compound, space group, system, functional, solution enthalpy referenced to the pure solute element [eV]
tin, Fd-3m, single calcium impurity atom, ML-r²SCAN, -0.15
Mg, Fm-3m, dilute Al solute, ML-r²SCAN, -0.05
Ta, Im-3m, dilute P solute, ML-r²SCAN, -0.73
alpha-chromium, -, single tin impurity atom, ML-r²SCAN, 1.06
tungsten, -, single oxygen impurity atom, ML-r²SCAN, 1.21
Ru, P63/mmc, dilute Rh solute, ML-r²SCAN, 0.04
antimony, R-3m, single tantalum impurity atom, ML-r²SCAN+rVV10, 2.27
zirconium, P6_3/mmc, single nickel impurity atom, ML-r²SCAN, 0.60